Surrogate-model predictions

1. monoclinic HfO2 (space group P21/c), nearest-neighbour configuration of a single Ba atom replacing Hf and Ag at a site normally held by Hf: ML-predicted HSE06 binding energy of the 0 complex 1.52 eV
2. SiC (space group F-43m), F_Si bound to a nearest-neighbour Si vacancy, q = +1, 3C: ML-predicted r2SCAN migration barrier 7.09 eV